Estimates, from a fitted model

IIRC the ML-estimated zero-frequency dielectric constant of Sc0.41Cr1.59O3 is around 13.9. Update: EuTiNbO6 ML-estimated dielectric constant is 34.